Estimated by a model fitted to DFT

When SnO₂(100) [P4₂/mnm] covered by Tc(10-11) [P6₃/mmc] is calculated with ML-r²SCAN+rVV10 (remark: this method failed a lab check: work of separation), the work of separation is 3.06 J m-2. We ran ML-r²SCAN+rVV10 on TiO₂(112) [I4₁/amd] covered by ZrB₂(11-20) [P6/mmm] (remark: this method failed a lab check: work of separation) and found that its work of separation is 1.73 J m-2. We ran ML-r²SCAN+rVV10 on Pm-3m YbIn(110) on Fm-3m ThN(111) and found that its work of separation is 2.03 J m-2. When I4/mmm TiAl3(112) on C2/m Pt3Si(110) is calculated with ML-r²SCAN+rVV10, the work of separation is 4 J m-2. We ran ML-r²SCAN+rVV10 on R-3 Mo3Te4(01-12) on P-3m1 Ba3MgNb2O9(11-20) (remark: this method failed a lab check: work of separation) and found that its work of separation is 0.83 J m-2. We ran ML-r²SCAN+rVV10 on Ir(001) on Sn-ended SrSnO3(010) (orthorhombic perovskite structure) (remark: this method failed a lab check: a work of adhesion's change between two substrates) and found that its work of separation is 2.39 J m-2. We ran ML-r²SCAN+rVV10 on LaMg₃(111) [Fm-3m] covered by Ir(100) [Fm-3m] and found that its work of separation is 4.35 J m-2. When Pm-3m HfRu(110) on P4/nmm NdOCl(001) is calculated with ML-r²SCAN+rVV10 (remark: this method failed a lab check: work of separation), the work of separation is 0.7 J m-2. We ran ML-r²SCAN+rVV10 on Sb₂TeSe₂(0001) [R3m] covered by GaGeTe(0001) [R-3m] and found that its work of separation is 0.28 J m-2. When Zn(0001) bonded to SnO₂(110) is calculated with ML-r²SCAN+rVV10 (remark: this method failed a lab check: a work of adhesion's change between two substrates), the work of separation is 1.25 J m-2. We ran ML-r²SCAN+rVV10 on BiOF(001) [P4/nmm] covered by HfH₂(101) [I4/mmm] (remark: this method failed a lab check: work of separation) and found that its work of separation is 0.92 J m-2. We ran ML-r²SCAN+rVV10 on ZnS(110) [F-43m] covered by TiO₂(112) [I4₁/amd] and found that its work of separation is 0.69 J m-2. When Sr₃Ti₂O₇(001) [I4/mmm] covered by CaF₂(110) [Fm-3m] is calculated with ML-r²SCAN+rVV10, the work of separation is 0.63 J m-2. We ran ML-r²SCAN+rVV10 on Pb(001) on YB6(111) (calcium hexaboride structure) (remark: this method has passed no lab check, and failed one on pairs that react) and found that its work of separation is 0.71 J m-2. We ran ML-r²SCAN+rVV10 on Immm Ti3B4(001) on Cccm SrGa2Te4(010) (remark: this method failed a lab check: work of separation) and found that its work of separation is 1.09 J m-2. We ran ML-r²SCAN+rVV10 on YCuS₂(001) [Pnma] covered by VB(001) [Cmcm] (remark: this method failed a lab check: work of separation) and found that its work of separation is 1.25 J m-2. We ran ML-r²SCAN+rVV10 on TiAl(101) bonded to PdSi(111) (remark: this method has passed no lab check, and failed one on pairs that react) and found that its work of separation is 3.02 J m-2. We ran ML-r²SCAN+rVV10 on Pm-3m TmIn3(100) on Pnma TiSi(210) and found that its work of separation is 2.03 J m-2. We ran ML-r²SCAN+rVV10 on Pmmn TaNi3(001) on P63/mmc AuSn(0001) and found that its work of separation is 2.99 J m-2. When CdCN₂(01-12) [R-3m] covered by LaH₂(111) [Fm-3m] is calculated with ML-r²SCAN+rVV10 (remark: this method failed a lab check: work of separation), the work of separation is 1.2 J m-2. When GaAs(110) [F-43m] covered by Fe(110) [Im-3m] is calculated with ML-r²SCAN+rVV10 (remark: this method failed a lab check: work of separation), the work of separation is 2.27 J m-2. When GaGeTe(0001) [R-3m] covered by Pr₂O₂S(0001) [P-3m1] is calculated with ML-r²SCAN+rVV10, the work of separation is 0.42 J m-2. We ran ML-r²SCAN+rVV10 on Y₃TaO₇(100) [C222₁] covered by RbDyO₂(10-14) [R-3m] and found that its work of separation is 1.32 J m-2. We ran ML-r²SCAN+rVV10 on Ra(110) [Im-3m] covered by Nb₆C₅(110) [C2/m] and found that its work of separation is 1.59 J m-2.